CuZn(110)–scheelite-type strontium molybdate (001) interface / ML-r2SCAN+rVV10 (remark: this method failed a lab check) / interfacial work of separation: 0.50 J/m2